Note: every value here is a machine-learned estimate of the named method's result; none was calculated or measured. Some random noise has been added.

What does ML-r2SCAN give for the relaxed work of separation of the W(110)/HfO2(-111) (baddeleyite structure) boundary decorated with 9.2 S atoms per square nanometre (remark: not checked against measurements)? 0.10 J/m².
Based on ML-HSE06, the binding energy for Ru at an interstitial site as a nearest neighbour of the Y_Ti substitutional defect in TiO2 (P42/mnm) (remark: all defects neutral) is estimated at about 3.2 eV.
Q: What is the ML-r2SCAN dopant segregation energy for one N atom in an interstitial position at the interface that Si(001) forms with ZrVSi (remark: an idealized interface)? A: -1.63 eV.
Our ML-HSE06 estimate of the interstitial trapping energy (energy before capture minus energy after, neutral charge states throughout) for the B_i defect held at a complex of one vacancy and two N on adjoining lattice sites in silicon is 3.1 eV.
